Machine-learning estimates, not calculations

According to ML-r2SCAN+rVV10, ZrNi₃(0001) [P6₃/mmc]/HfO₂(100) [P4₂/nmc] (remark: this method failed a lab check: work of separation) has a work of separation of 1.67 J/m². At the ML-r2SCAN+rVV10 level, P-3m1 HfTe2(0001) on F-43m ZnS(111)B (remark: this method failed a lab check: work of separation) shows a work of separation of 0.39 J/m². At the ML-r2SCAN+rVV10 level, PdSb₂(111) [Pa3̄]/NdPt₂(111) [Fd3̄m] shows a work of separation of 2.73 J/m². At the ML-r2SCAN+rVV10 level, MgTe(112̄0) [P6₃mc]/FeS₂(100) [Pa3̄] shows a work of separation of 0.61 J/m². According to ML-r2SCAN+rVV10, Zr(0001) [P6₃/mmc]/BaTiO₃(110) [P4mm] (remark: this method failed a lab check: work of separation) has a work of separation of 2.63 J/m². According to ML-r2SCAN+rVV10, YbPd(110) [Pm3̄m]/PdS(110) [P4₂/m] (remark: this method failed a lab check: work of separation) has a work of separation of 2.91 J/m². At the ML-r2SCAN+rVV10 level, TaS₃(102̄) [P2₁/m]/CuAu(110) [P4/mmm] shows a work of separation of 0.78 J/m². At the ML-r2SCAN+rVV10 level, W₅Si₃(101) [I4/mcm]/CoGe(100) [C2/m] shows a work of separation of 3.52 J/m². At the ML-r2SCAN+rVV10 level, Ir₂P(100) [Fm3̄m]/Ta₄AlC₃(0001) [P6₃/mmc] shows a work of separation of 6.67 J/m². At the ML-r2SCAN+rVV10 level, P63/mmc CuS(0001) on Pnma MoO3(100) (remark: this method failed a lab check: work of separation) shows a work of separation of 0.74 J/m². According to ML-r2SCAN+rVV10, GeO₂(101) [P4₂/mnm]/CaAl₄O₇(100) [C2/c] has a work of separation of 0.96 J/m². At the ML-r2SCAN+rVV10 level, TiSe(101̄0) [P6₃/mmc]/ZrSiS(001) [P4/nmm] shows a work of separation of 1.14 J/m². According to ML-r2SCAN+rVV10, YbPd(111) [Pm3̄m]/RuAl(110) [Pm3̄m] has a work of separation of 2.96 J/m². According to ML-r2SCAN+rVV10, Pbcn Rh2S3(001) on R-3m KHoS2(10-14) has a work of separation of 0.75 J/m². According to ML-r2SCAN+rVV10, ThTe(100) [Pm3̄m]/GaAs(100) [F4̄3m] (remark: this method failed a lab check: work of separation) has a work of separation of 2.98 J/m². At the ML-r2SCAN+rVV10 level, Ni₃Sn₄(100) [C2/m]/SrCO₃(101) [Pnma] (remark: this method failed a lab check: work of separation) shows a work of separation of 0.73 J/m².